Calculated results with some random noise added

At the approximate HSE06 level, a nearest-neighbor pair of a Ti atom occupying a Hf site and substitutional Mg on the Hf sublattice in monoclinic HfO2 shows a 0/-2 level below the conduction band minimum of 4.52 eV.
At the approximate HSE06 level, an empty Al lattice site as a nearest neighbour of Mg on the Al sublattice in α-Al2O3 (remark: Mg_Al–v_Al(0) can rearrange into a lower defect; Mg_Al–v_Al can rearrange into a lower defect) shows a 0/-1 thermodynamic level below the CBM of 6.65 eV.
At the approximate HSE06 level, the Zn_Ga substitutional defect in the first coordination shell of Cl occupying one O site in monoclinic Ga2O3 shows a E_C − ε(+1/0) of 3.5 eV.
At the approximate HSE06 level, B on Be's site next to a vacancy of Be in α-BeO shows a distance of the 0/-1 level below the conduction band of 7.34 eV.
At the approximate HSE06 level, the Mg-on-Si substitution paired with S on the C sublattice at nearest-neighbour distance in 4H-SiC (remark: at or just beyond a band edge in HSE06) shows an energy of the +2/+1 transition below the conduction band bottom of 3.77 eV.
According to approximate HSE06, Al on Si's site next to interstitial H in hafnon, HfSiO4 has a 0/-2 level below the conduction band minimum of 2.25 eV.
At the approximate HSE06 level, the Al_Si-F_O pair in α-quartz SiO2 shows a distance of the +1/0 level below the conduction band of 7.8 eV.
At the approximate HSE06 level, the Si_La-Si_La pair in hexagonal La2O3 (remark: the host may rearrange around Si_La–Si_La(-2)) shows a depth of the 0/-2 level below the CBM of 0.17 eV.
According to approximate HSE06, Al on the Zr site next to Si substituting for Zr in monoclinic ZrO2 has a 0/-1 transition level relative to the CBM (downward) of 4.11 eV.
At the approximate HSE06 level, Hf on the Al sublattice in the first coordination shell of a vacancy left by a missing N atom in wurtzite AlN [P63mc] shows a transition level below conduction band (+1/0) of 1.91 eV.
According to approximate HSE06, one N atom in place of a host O atom directly beside F substituting for O in C-type Y2O3 has a 0/-2 transition level relative to the CBM (downward) of 0.5 eV.
At the approximate HSE06 level, titanium in place of one indium atom paired with substitutional zinc on the indium sublattice in bixbyite In2O3 (remark: the host may rearrange around Ti_In–Zn_In(+2)) shows a +2/+1 transition level relative to the CBM (downward) of 2.13 eV.